These calculated values have been blurred a little, so none is exact.

Note that the approximate r2SCAN E_seg (from bulk Ge) for Al substituting for Ge or Si at the interface between Si0.5Ge0.5 and the Ge(001) substrate (areal density 1.55 × 10¹⁴ cm⁻²) (remark: the alloy is an ordered stand-in) is -0.04 eV.
The value we adopt for the approximate r2SCAN activation energy of the diffusion coefficient of vacancy-mediated ruthenium diffusion on the tantalum sublattice in bcc tantalum is about 4.60 eV.
Going by approximate r2SCAN, the energy of the highest-lying transition state in which the impurity atom moves for vacancy-mediated zinc diffusion on the titanium sublattice in rocksalt titanium carbide (remark: The search reached its limit of time before it had tried every likely hop, so a lower path is likelier than usual; The C atoms round a vacancy of Ti can bond to each other in many ways, of which a search meets only some) should be 3.72 eV.
Estimated segregation energy E_seg from the In0.5Ga0.5As interior for Zn in place of Al, Ga or In at the interface of In0.5Al0.5As on In0.5Ga0.5As(001) (1.44×10¹⁴ per cm²) (approximate r2SCAN): 0.1 eV.
Note that the approximate HSE06 metastable transition level ε(3-/4-) measured from the VBM for the oxygen self-interstitial adjacent to the oxygen self-interstitial in bixbyite yttrium oxide (remark: O_i–O_i(-4) is lower with its parts further apart) is 3.09 eV.
Q: What is the approximate r2SCAN+rVV10 with HSE06 band edges band offset VBM(Bi2Te3) − VBM(In2Se3-tet) for a vertical In2Se3-tet/Bi2Te3 heterostructure of monolayers (remark: this method failed a lab check: barrier for holes)? A: -0.01 eV.
This section concerns Sn in place of Ge or Si at the interface of Ge on Si(001) (1.69×10¹⁴ per cm²), whose site energy w.r.t. the main interface site (substitutional, 1st Ge atomic layer) in approximate r2SCAN is 0.10 eV.
The value we adopt for the approximate r2SCAN 3D migration energy E_m (upper bound) of Ag migration by the interstitial mechanism in Al2O3 (R-3c, corundum, charge +1) is 1.39 eV.
According to approximate r2SCAN, the energy at the N site in bulk GaN relative to the main interface site for As_N at the Al0.25Ga0.75N/GaN(0001) interface (areal density 2.85 × 10¹⁴ cm⁻²) equals 0.0 eV.
The short answer is that the approximate r2SCAN (VASP, on a learned potential's structure, cutoff ev: 450, mesh ang: 32, semicore: True) average segregation energy per defect for a Σ5(310) grain boundary in Mo with O in hole 1, in a 2-fold cell is about -2.1 eV.
For a system consisting of interstitial H next to interstitial H in wurtzite BeO (P63mc), the approximate HSE06 transition level ε(2+/0) measured down from the CBM is 5.09 eV.
As for vacancy-mediated gallium diffusion on the indium sublattice in bixbyite indium oxide (-3 charge state), the migration barrier for 3D diffusion with approximate r2SCAN comes out at 1.2 eV.
Within approximate HSE06, the transition level ε(2+/1+) measured from the VBM for a lanthanum substitutional on hafnium adjacent to a silicon-on-hafnium antisite defect in hafnon (hafnium silicate) (remark: the host may rearrange around La_Hf–Si_Hf(+1)) comes to 0.2 eV.
The approximate r2SCAN (VASP, unrelaxed) number for the ΔΦ_Bn of S for Si in plane 1 (site 1, with 4 Si as neighbours) at a contact of amorphous Ti0.33Si0.67 on Si, sample 2 is -0.45 eV.
With the approximate HSE06 + SOC functional, the bulk-to-site segregation energy for the Al_Si point defect in layer 1 of Si0.5Ge0.5/a-Ti0.62(Si,Ge)0.38 interface sample 3 (site 1, coordination environment: 3 Ti, 2 Ge, 1 Si) works out to -0.94 eV.
Checked the approximate HSE06 metastable transition level ε(2-/3-) measured down from the CBM for Sn on Hf's site next to interstitial F in monoclinic HfO2 (P21/c) (remark: Sn_Hf–F_i can rearrange into a lower defect) and got about 1.32 eV.
